Bi3InO6 [R-3] / ML-r2SCAN meta-GGA (remark: without LO-TO splitting) / top zone-centre optical mode 604 cm^-1
ordered Cs0.5Li0.5MgH3 [Fm-3m] / ML-r2SCAN meta-GGA (remark: without LO-TO splitting) / top zone-centre optical mode 1327 cm^-1